Provenance: each value below was estimated by a machine-learned model emulating the named method, and none was calculated or measured. Some random noise has been added.

We consider zinc-blende CdTe with a single Pt interstitial sitting right next to the Na_i defect, for which the ML-HSE06 pairing energy (isolated neutral defects minus neutral pair, positive if bound) is about 1.3 eV.
For the defect-pair binding energy (all species neutral, positive for attraction) for one vanadium atom in place of a host Sr atom directly beside an extra W atom between lattice sites in tetragonal SrTiO3, the ML-HSE06 value is about 4.6 eV.
The ML-HSE06 pair binding energy (energy of the isolated neutral defects minus that of the neutral pair) for the Mn-on-B substitution and a single Cu interstitial side by side in zinc-blende BAs is about 2.27 eV.
Here the neutral-state binding energy for Zr at an interstitial site adjacent to Co substituting for Hf in Hf0.5Zr0.5O2 in hafnia's polar orthorhombic form, with Hf and Zr in alternate (001) planes is given by ML-HSE06 as 8.6 eV.
Estimated binding energy for Nb at an interstitial site and the Ta_i defect on neighbouring sites in CeO2 (remark: all defects neutral) (ML-HSE06): 0.3 eV.
Entry for the first-neighbour pair formed by a single Mn atom replacing Ca and a single P atom replacing Ca in fluorite CaF2 (remark: all defects neutral): ML-HSE06 defect-defect binding energy = 1.67 eV.
At the ML-HSE06 level, the association energy (energy released on pairing, with all species neutral) for the Hf_Ga substitutional defect and an extra B atom between lattice sites on neighbouring sites in zinc-blende GaP is 1.1 eV.
The predicted pair stabilization energy (energy saved by combining two neutral defects into a neutral complex) for the first-neighbour pair formed by H occupying one O site and a vacancy left by a missing Ti atom in TiO2 (P42/mnm), using ML-HSE06, is 4.5 eV.
The value we adopt for the ML-HSE06 pair binding energy (energy of the isolated neutral defects minus that of the neutral pair) of the nearest-neighbour configuration of the Ga-on-Al substitution and one Ta atom in an interstitial position in AlAs (F-43m) is 0.4 eV.
At the ML-HSE06 level, the defect binding energy (pair and separate parts all uncharged, positive means bound) for an interstitial Hf atom paired with F at an interstitial site at nearest-neighbour distance in zinc-blende ZnSe is about 3.2 eV.
In the ML-HSE06 description of Sb substituting for C paired with an extra H atom between lattice sites at nearest-neighbour distance in 3C-SiC (remark: all defects neutral), the defect-pair binding energy is 0.3 eV.
Estimated neutral-pair binding energy for a defect pair in SnO with substitutional Sc on the Sn site next to a single P atom replacing O (ML-HSE06): -0.1 eV.
In ML-HSE06, the complex binding energy (sum of the two neutral formation energies minus that of the neutral pair) associated with a defect pair in ZnTe with an extra H atom between lattice sites next to an empty Te lattice site is 2.5 eV.
